Estimates from a network trained on simulations for materials that may not exist (not simulated directly):

the Cd$_2$SeTe(001)/HfZn$_2$ interface was studied in ML-r2SCAN with HSE06 band edges (remark: this method failed a lab check), where its electron injection barrier equals -0.03 eV.
LaSi on 4H-SiC(0001) was studied in ML-r2SCAN with HSE06 band edges (remark: this method failed a lab check), where its electron injection barrier equals 0.98 eV.